CsMgPO4 [P63, #173], (11-20) facet
functional: ML-PBEsol
valence band maximum below the vacuum level: 5.55 eV

BiTeO4 [Cc, #9], (33-1) facet
functional: ML-r2SCAN
valence band maximum below the vacuum level: 6.47 eV

AlSiCN [Pca21], (001) surface
functional: ML-r2SCAN
valence band maximum below the vacuum level: 5.39 eV

RaGa2O4 [R-3, #148], (11-20) facet
functional: ML-r²SCAN+rVV10
valence band maximum below the vacuum level: 5.33 eV